These calculated values have been blurred a little, so none is exact.

Property: upper-bound migration barrier for 3D percolation; system: Si migration by the interstitial mechanism in AlN (P63mc, wurtzite, charge +4) (remark: r2SCAN's barrier changed by +0.40 eV from the smaller supercell to the larger, so it may not be converged in the cell's size); approximate r2SCAN value: about 2.77 eV.
Within the approximate r2SCAN approximation, the energy of the lowest-lying structure found with net charge +1 and pair distance 3.85 Å, referenced to the closest pair for the complex formed by B at a substitutional site and S at a substitutional site in diamond cubic Si (Fd-3m) takes the value about -0.03 eV.
Density functional theory with approximate HSE06 puts the ΔEm for 3D migration for the Ga–vacancy pair moving on the Si sublattice in diamond-cubic Si (q = -1, unpaired electrons: 2) at about 1.25 eV.
The approximate r2SCAN+rVV10 with HSE06 band edges electron barrier from TmN into AlInN₂ for an orthorhombic AlInN₂(010) [wurtzite (10-10)]/NaCl-type TmN(100) junction (remark: 4f levels left out) is 0.0 eV.
We report the approximate HSE06 energy on the In site in the first atomic layer of InP relative to the main interface site for Mg_Al or Mg_In at the In₀.₅Al₀.₅As/InP(001) interface (1.43×10¹⁴ per cm²) as about 0.0 eV.
Density functional theory with approximate r2SCAN puts the barrier to migration along the (0 0 1) plane for Cl migration by the interstitial mechanism in BN (P63/mmc, hexagonal, charge +1) (remark: The lowest form's or the saddle's largest moves, in the smaller cell and then in HSE06, add up to over 0.8 Å, so HSE06's value is less sure) at 0.33 eV.
In this work, the E(dopant in In₀.₂₅Ga₀.₇₅As) − E(dopant in GaAs) for Be_Ga or Be_In at the In₀.₂₅Ga₀.₇₅As/GaAs(001) interface (1.56×10¹⁴ per cm²) at the approximate r2SCAN level is about -0.1 eV.
For the complex formed by a substitutional Ga impurity at the Al site and an Al vacancy defect in sapphire (Al₂O₃) (remark: Ga_Al–v_Al can rearrange into a lower defect; v_Al can rearrange into a lower defect), approximate HSE06 gives the complex binding energy (neutral defects, energy released on pairing) as 0.6 eV.
